Surrogate-model predictions for possibly hypothetical materials (not calculations)

ML-r2SCAN meta-GGA predicts that V4BeAlN2 [P-6m2] has a plasma energy of 3.04 eV. ML-r²SCAN+rVV10 gives Sm₂(CN₂)₃ [R3̄c] an electron effective mass m* of 1.59 mₑ. ML-r2SCAN meta-GGA predicts that melt-quenched amorphous PSe (atomic ratio P:Se = 24:76) (remark: a learned potential made the glass) has a static dielectric constant ε0 of 9.9. ML-r2SCAN meta-GGA gives HfMo₂ on top of Si(001), with P segregation an interfacial energy γ of 0.20 J/m2. ML-r²SCAN with HSE06 band edges predicts that HfNi₂Ga on top of Si(001), with Ti segregation (remark: this method failed a lab check) has a ΦBn of 0.37 eV. an ML model of the study of adsorption in HSE06 (starting from r²SCAN's structures) gives the Sr₄SnPd₆Au₃ (1 0 1̄) surface [C2/m] a NH₃ adsorption energy (HSE06) of -0.75 eV. ML-r2SCAN meta-GGA predicts that La₃O₃(PO₄) [C2/m] has a shear modulus of elasticity of 37.6 GPa. an ML model of a dielectric-dependent hybrid with spin–orbit coupling predicts that β-Al0.5In0.25Ga1.25O3/β-Al0.5Ga1.5O3 on β-Al0.25Ga1.75O3(−201) (remark: this method failed a lab check) has an Ec(second layer) - Ec(first layer) of 0.09 eV.